Properties predicted by machine learning for known or invented materials:

compound  symmetry  system  functional  remark  result
amorphous Si56La36Mg8 oxide  -  -  ML-r2SCAN+rVV10  a learned potential made the glass  mass density ρm 4.14 g/cm³
Cl4 F2 Mn1 Sr2  C2/m  -  ML-r2SCAN+U  -  formation energy per atom -2.92 eV/atom
a-AlBaOxNy (Al:Ba = 90:10, O:N = 45:55)  -  -  ML-DFT (r2SCAN)  a learned potential made the glass  zero-frequency dielectric constant 10.3
K2 N1 O2 V1  Cmcm  -  ML-DFT (r2SCAN)  -  mh* 1.71 m_e
Pt(111) deposited on SrMoO4(001) (scheelite structure)  -  -  ML-r2SCAN+rVV10  this method failed a lab check  interfacial work of separation 0.71 J m⁻²
BaZr2F10  C2/c  Te on Ba's site  ML-r2SCAN with HSE06 band edges  further charges may be stable  (0/+) level relative to the valence band maximum 4.33 eV
Im-3m Nb(110) on P212121 Ag2SiO3(010)  -  -  ML-r2SCAN+rVV10 with HSE06 band edges  this method failed a lab check  φBn 0.30 eV
B2 Ir1 N2 Ni1 Y2  P-4m2  -  ML-DFT (r2SCAN)  -  formation energy per atom -1.27 eV/atom
Ba2RuO4  I4/mmm  (103) surface  ML-DFT (r2SCAN)  -  work function Φ 3.46 eV
PdTe(0001)/Ir3Si(101) stack  -  -  ML-r2SCAN+rVV10  this method failed a lab check  interfacial work of separation 2.56 J m⁻²
Ag1 Ir1 La4 Sb1  P4/mmm  -  ML-DFT (r2SCAN)  -  bulk modulus 56 GPa
amorphous Zr43Ni57  -  -  ML-DFT (r2SCAN)  a learned potential made the glass  formation energy per atom -0.33 eV/atom
RbWMoO6F  P1  -  ML-r2SCAN+rVV10  -  G-modulus 27.3 GPa
Ce(001) deposited on C(110) (diamond structure)  -  -  ML-r2SCAN+rVV10  this method failed a lab check  interfacial work of separation 4.71 J m⁻²
Br2 N1 P1  Cmc21  (100)-oriented surface, from the bulk band edges  ML-r2SCAN+rVV10  -  E_vac − E_VBM 6.82 eV
Cs3 Ge4 Ir4  I4/mmm  (103)-oriented surface  ML-r2SCAN+rVV10  -  surface energy 0.65 J m⁻²
amorphous Ga22Te67Se11  -  -  ML-r2SCAN+rVV10  a learned potential made the glass  formation energy per atom -0.15 eV/atom
crystalline Hf3WN4 gate on a-Al2O3  -  -  ML-DFT (r2SCAN)  a learned potential made the glass  unrelaxed Wad 1.05 J m⁻²
ZnAlSiP3  Cm  (021) surface  ML-r2SCAN+rVV10  -  surface energy 1.16 J m⁻²
Sr2Mo7As12  Cm  (111) surface  ML-DFT (r2SCAN)  -  surface energy 0.88 J m⁻²
Ba1 In4 N5 Sr9  I4/m  -  ML-DFT (r2SCAN)  -  bulk modulus 40.3 GPa
Al1 Co1 Hf1 Ta1  F-43m  -  ML-DFT (r2SCAN)  -  G-modulus 80 GPa
Al3 Te5  P21/c  interchange of one Al atom and one Te atom, charge: 0  ML-r2SCAN+rVV10  -  formation energy of a close antisite pair 2.89 eV
Pd1 Pt2 Rh9 Sc2 Sn4  P-1  -  ML-DFT (r2SCAN)  -  G-modulus 71 GPa